Surrogate-model predictions

crystal	system	method	result
4H-SiC	Bi occupying one Si site directly beside Sb occupying one C site	estimated HSE06	binding energy for Bi_Si(-1) + Sb_C(+1) → Bi_Si–Sb_C(0) 0.54 eV
monoclinic HfO2	complex of Li substituting for Hf and Sc on the Hf site	ML-predicted HSE06	reaction energy gain for Li_Hf(+1) + Sc_Hf(0) → Li_Hf–Sc_Hf(+1) 0.77 eV